Estimated by a model fitted to DFT

compound & space group & system & functional & result \\
\hline
2H-MoS$_{2}$ & - & In$_{Mo}$–V$_{Mo}$ complex & ML-HSE06 hybrid DFT & binding energy (positive if they attract) (In_Mo(-1) + v_Mo(0) + h⁺ → In_Mo–v_Mo(0)) 1.02 eV \\
GaN & - & In$_{Ga}$–Cl$_{i}$ complex & ML-predicted HSE06 hybrid DFT & binding energy (positive if they attract) (Fermi level at the conduction band's bottom) 0.23 eV \\
bixbyite In$_{2}$O$_{3}$ & No. 206 & C$_{O}$–S$_{O}$ complex & ML-HSE06 hybrid DFT & binding energy (positive if they attract) (Fermi level at the conduction band's bottom) 0.86 eV \\
AlN & - & O$_{N}$–Si$_{N}$ complex & ML-HSE06 hybrid DFT & binding energy (positive if they attract) (O_N(+1) + Si_N(0) → O_N–Si_N(+1)) 0.21 eV \\
wurtzite BeO & No. 186 & Y$_{Be}$–Cr$_{i}$ complex & surrogate HSE06 hybrid DFT & binding energy (positive if they attract) (Fermi level at the conduction band's bottom) 1.17 eV \\
ordered Hf$_{0.5}$Zr$_{0.5}$O$_{2}$ & No. 7 & Al$_{Hf}$–Be$_{Zr}$ complex, ordered alloy phase & surrogate HSE06 hybrid DFT & binding energy (positive if they attract) (Fermi level at mid-gap) 0.04 eV \\
4H-SiC & - & Cl$_{i}$–N$_{i}$ complex & surrogate HSE06 hybrid DFT & binding energy (positive if they attract) (between neutral defects) 3.32 eV \\
monoclinic ZrO2 & P21/c & Na on Zr's site next to interstitial H & estimated HSE06 hybrid DFT & binding energy (positive if they attract) (Na_Zr(-3) + H_i(-1) → Na_Zr–H_i(-4)) -0.26 eV \\
o-HfO$_{2}$ & No. 29 & Ba$_{Hf}$–Sr$_{Hf}$ complex & ML-estimated HSE06 hybrid DFT & binding energy (positive if they attract) (Fermi level at the conduction band's bottom) -0.32 eV \\
alpha-Al$_{2}$O$_{3}$ & No. 167 & Mg$_{Al}$–Li$_{i}$ complex & surrogate HSE06 hybrid DFT & binding energy (positive if they attract) (between neutral defects) 7.96 eV \\
sinoite (Si$_{2}$N$_{2}$O) & - & C$_{i}$–Cr$_{i}$ complex & estimated HSE06 hybrid DFT & binding energy (positive if they attract) (between neutral defects) 2.29 eV \\
α-quartz SiO$_{2}$ & No. 154 & V$_{Si}$–Be$_{i}$ complex & ML-estimated HSE06 hybrid DFT & binding energy (positive if they attract) (v_Si(-3) + Be_i(+2) → v_Si–Be_i(-1)) 6.58 eV \\
diamond-cubic Ge & Fd-3m & As on Ge's site next to Au on Ge's site & ML-HSE06 hybrid DFT & binding energy (positive if they attract) (between neutral defects) 1.22 eV \\
rutile SnO$_{2}$ & No. 136 & S$_{O}$–V$_{O}$ complex & surrogate HSE06 hybrid DFT & binding energy (positive if they attract) (between neutral defects) 0.32 eV \\
MgO & - & Sb$_{Mg}$–N$_{i}$ complex & ML-estimated HSE06 hybrid DFT & binding energy (positive if they attract) (Fermi level at the conduction band's bottom) 0.31 eV \\
ZnO & - & C$_{O}$–C$_{O}$ complex & ML-HSE06 hybrid DFT & binding energy (positive if they attract) (C_O(+1) + C_O(+2) → C_O–C_O(+3)) 3.54 eV \\